Machine-learning estimates, not calculations

wurtzite ZnO (P63mc), C atom occupying an O site next to Mg on the Zn site | surrogate HSE06 | binding energy (Fermi level at mid-gap) -0.35 eV
alpha-GaN, complex of B on the Ga site and an extra, interstitial Cr atom | estimated HSE06 | binding energy (positive if they attract) (B_Ga(0) + Cr_i(+3) → B_Ga–Cr_i(+3)) 1.28 eV
β-Ga2O3, complex of a cadmium atom occupying a gallium site and zinc substituting for gallium | ML-predicted HSE06 | binding energy for E_F pinned at the conduction band's bottom -0.39 eV
tetragonal SnO, nearest-neighbor pair of substitutional Si on the O sublattice and Ge at a Sn site | ML-estimated HSE06 | energy gain upon Ge_Sn(0) + Si_O(+4) → Ge_Sn–Si_O(+4) 0.9 eV
hexagonal La2O3 (P-3m1), complex of an Al_La substitution and an As_La substitution | estimated HSE06 | binding energy (positive if they attract) (Al_La(0) + As_La(0) → Al_La–As_La(0)) 0.38 eV
InGaZnO4 (P2/m), nearest-neighbor pair of Zn in place of one In atom and B at an In site, an ordered alloy | surrogate HSE06 | binding energy of the pair in charge state 0 0.38 eV
quartz-type GeO2, substitutional Mn on the Ge sublattice next to Y at a Ge site | estimated HSE06 | defect-pair binding energy for Mn_Ge(0) + Y_Ge(-1) → Mn_Ge–Y_Ge(-1) 0.32 eV
monoclinic ZrO2 (P21/c), first-neighbour pair formed by substitutional Te on the O site and an empty O lattice site | ML-predicted HSE06 | reaction energy gain for Te_O(0) + v_O(+1) → Te_O–v_O(+1) 1.13 eV